Machine-learning estimates, not calculations

crystal; theory; remark; result
film of TaSb2 (001) (C2/m) on HoTl (111) (Pm-3m); ML-estimated r²SCAN+rVV10; -; work of separation (WoS) 2.48 J/m^2
film of TiSi2 (111) (Fddd) on CaPtF6 (01-12) (R-3); ML-estimated r²SCAN+rVV10; this method failed a lab check: work of separation; work of separation (WoS) 0.85 J/m^2
Fm-3m Au(111) on R-3c AlF3(0001); ML-estimated r²SCAN+rVV10; this method failed a lab check: work of separation; work of separation (WoS) 0.31 J/m^2
film of MgO (100) (Fm-3m) on SrCuAs (10-10) (P63/mmc); ML-estimated r²SCAN+rVV10; -; work of separation (WoS) 0.65 J/m^2
film of ZrRh3 (100) (Pm-3m) on Ba3In2O6 (001) (I4/mmm); ML-estimated r²SCAN+rVV10; this method failed a lab check: work of separation; work of separation (WoS) 1.68 J/m^2
film of Pt3Si (110) (C2/m) on MgF2 (101) (P42/mnm); ML-estimated r²SCAN+rVV10; this method failed a lab check: work of separation; work of separation (WoS) 0.62 J/m^2
film of PtO2 (110) (Pnnm) on SnF3 (100) (Fm-3m); ML-estimated r²SCAN+rVV10; -; work of separation (WoS) 0.91 J/m^2
Fm-3m LuS(100) on Pnma YCrO3(001); ML-estimated r²SCAN+rVV10; this method failed a lab check: work of separation; work of separation (WoS) 2.4 J/m^2
film of NbRu (101) (P4/mmm) on SiTe2 (10-10) (P-3m1); ML-estimated r²SCAN+rVV10; -; work of separation (WoS) 2.46 J/m^2
Os(0001) on KCl(001) (rock salt structure); ML-estimated r²SCAN+rVV10; this method failed a lab check: a work of adhesion's change between two substrates; interfacial cleavage energy 0.43 J/m^2
P6/mmm YGa2(0001) on Pm-3m Cu3Au(100); ML-estimated r²SCAN+rVV10; -; work of separation (WoS) 2.81 J/m^2
film of Zr3Al3C5 (0001) (P63/mmc) on Mn2Au (103) (I4/mmm); ML-estimated r²SCAN+rVV10; -; work of separation (WoS) 2.51 J/m^2
Pnma Ni3B(010) on Pm-3m SrMg(111); ML-estimated r²SCAN+rVV10; -; work of separation (WoS) 3.06 J/m^2
film of Zr (10-11) (P63/mmc) on Ba3As2O8 (01-12) (R-3m); ML-estimated r²SCAN+rVV10; this method failed a lab check: work of separation; work of separation (WoS) 1.49 J/m^2
film of PtSn2 (110) (Fm-3m) on TaNi3 (001) (Pmmn); ML-estimated r²SCAN+rVV10; -; work of separation (WoS) 2.74 J/m^2
P4/mbm YB4(100) on I4/mcm Ir3Si(110); ML-estimated r²SCAN+rVV10; -; work of separation (WoS) 4.15 J/m^2
film of V3S (101) (I-42m) on SrSn (010) (Cmcm); ML-estimated r²SCAN+rVV10; -; work of separation (WoS) 1.27 J/m^2
film of Gd2BiO2 (001) (I4/mmm) on WB (001) (I41/amd); ML-estimated r²SCAN+rVV10; -; work of separation (WoS) 2.95 J/m^2
film of Be (0001) (P63/mmc) on As2SO6 (001) (P21212); ML-estimated r²SCAN+rVV10; this method failed a lab check: work of separation; work of separation (WoS) 0.5 J/m^2
film of Cd (10-11) (P63/mmc) on Al (111) (Fm-3m); ML-estimated r²SCAN+rVV10; -; work of separation (WoS) 1.39 J/m^2
film of Pd7Se2 (001) (P21/c) on Pd3S (001) (Cmcm); ML-estimated r²SCAN+rVV10; -; work of separation (WoS) 2.33 J/m^2
film of PbS (111) (Fm-3m) on SrZn2As2 (0001) (P-3m1); ML-estimated r²SCAN+rVV10; -; work of separation (WoS) 0.63 J/m^2
film of Pd3S (110) (Cmcm) on ZrW2 (110) (Fd-3m); ML-estimated r²SCAN+rVV10; -; work of separation (WoS) 4.88 J/m^2
Pt(111) on Co-ended CoSi(111) (FeSi structure); ML-estimated r²SCAN+rVV10; this method has passed no lab check, and failed one on pairs that react; interfacial cleavage energy 3.84 J/m^2
film of ScRh3 (111) (Pm-3m) on WSe2 (0001) (P63/mmc); ML-estimated r²SCAN+rVV10; this method failed a lab check: work of separation; work of separation (WoS) 1.55 J/m^2
P4/mbm Ta3B2(100) on F-43m YPtSb(110); ML-estimated r²SCAN+rVV10; this method failed a lab check: work of separation; work of separation (WoS) 2.84 J/m^2
film of Mg (0001) (P63/mmc) on La2SiO5 (010) (P21/c); ML-estimated r²SCAN+rVV10; this method failed a lab check: work of separation; work of separation (WoS) 0.85 J/m^2
film of Rh2P (100) (Fm-3m) on PdCoO2 (0001) (R-3m); ML-estimated r²SCAN+rVV10; -; work of separation (WoS) 4.45 J/m^2
film of Ta3B2 (100) (P4/mbm) on Co2Si (101) (Pnma); ML-estimated r²SCAN+rVV10; -; work of separation (WoS) 5.14 J/m^2
Pm-3m YbIn(111) on Fm-3m Co2MnSi(111); ML-estimated r²SCAN+rVV10; -; work of separation (WoS) 3.14 J/m^2
film of TaO2 (110) (P42/mnm) on MgO (100) (Fm-3m); ML-estimated r²SCAN+rVV10; this method failed a lab check: work of separation; work of separation (WoS) 0.58 J/m^2
Pt (111)/Ta2C (0001) (anti-CdI2 type) stack; ML-estimated r²SCAN+rVV10; this method has passed no lab check, and failed one on pairs that react; interfacial cleavage energy 6.23 J/m^2